Machine-learning estimates, not calculations

Formula, Symmetry, Case, Method, Remark, Result
monoclinic HfO2, -, one Cd atom in place of a host Hf atom adjacent to Cd occupying one Hf site, ML-estimated HSE06, shallow levels aren't counted, -1/-2 transition level relative to the CBM (downward) 4.44 eV
AlN, P63mc, "migration of interstitial Ar, wurtzite, charge 0", ML-HSE06, -, energy barrier for diffusion (excluding formation) 1.07 eV
4H-SiC, -, interstitial Re in charge state -1, ML-predicted r2SCAN, -, energy barrier for diffusion (excluding formation) 2.15 eV
HfZrO4, Pc, "nearest-neighbour pair of Ca occupying one Zr site and K at an interstitial site, an ordered alloy", ML-estimated HSE06, -, defect-pair binding energy for Ca_Zr(-2) + K_i(+1) → Ca_Zr–K_i(-1) 0.59 eV
beta-Ga2O3, C2/m, empty Ga lattice site in the first coordination shell of the V_Ga defect, surrogate HSE06, -, binding energy (positive if they attract) (Fermi level at the host's own trapped hole's level) 0.54 eV
wurtzite GaN, -, one Mn atom in place of a host Ga atom and substitutional Mn on the Ga site on neighbouring sites, ML-predicted HSE06, shallow levels aren't counted, 0/-1 charge-state transition energy above the VBM 1.69 eV
cubic InP, F-43m, Y on the In sublattice in the first coordination shell of S at a site normally held by P, ML-predicted HSE06, -, pair binding energy for a Fermi level at mid-gap 0.15 eV
α-quartz SiO2, -, As on Si's site next to Ca on Si's site, ML-predicted HSE06, -, stabilization energy of the pair in As_Si(+1) + Ca_Si(+1) → As_Si–Ca_Si(+2) 0.39 eV
diamond cubic Si, Fd-3m, "interstitial Ni next to interstitial vanadium (V, which isn't a vacancy)", ML-predicted HSE06, shallow levels aren't counted, ε(+2/+1) − E_v 0.29 eV
monoclinic ZrO2, -, Ti on Zr's site next to interstitial N, estimated HSE06, -, binding energy for all-neutral constituents 0.35 eV
cubic diamond (C), -, single Fe interstitial directly beside O on the C sublattice, surrogate HSE06, -, binding energy in the neutral charge state 4.48 eV
wurtzite ZnO, -, first-neighbour pair formed by P at a site normally held by Zn and Y occupying one Zn site, ML-predicted HSE06, shallow levels aren't counted, "+4/+2 level, VBM-referenced 1.24 eV"
zinc-blende GaAs, F-43m, 1NN complex of one B atom in place of a host Ga atom with one Ca atom in place of a host Ga atom, ML-estimated HSE06, -, binding energy when E_F lies at the conduction band's bottom 0.22 eV
α-Al2O3, -, complex of the Al vacancy and a vacancy on the Al site, ML-predicted HSE06, shallow levels aren't counted, position of the -5/-6 level above the VBM 2.99 eV
cubic BN, -, single Be atom replacing B next to one Na atom in place of a host B atom, ML-predicted HSE06, shallow levels aren't counted, charge transition level (0/-1) below the conduction band minimum 4.8 eV
romarchite (SnO), -, complex of Be in place of one Sn atom and an In atom occupying a Sn site, ML-HSE06, -, binding energy (positive if they attract) (between neutral defects) 0.16 eV